Output of a DFT surrogate for materials that may not exist

ML-r²SCAN with HSE06 band edges run on monoclinic BaGe2O5 [#12], point defect V_Ba, in the growth that favours it most (remark: further charges may be stable) finished: ΔH_f (E_F = E_VBM + E_g/2) = 2.3 eV
ML-r²SCAN+rVV10 with HSE06 band edges run on GeSb2Te4 [R3m], interstitial Cl, in the growth that favours it most (remark: further charges may be stable) finished: ΔH_f (E_F = E_VBM + E_g/2) = 1.5 eV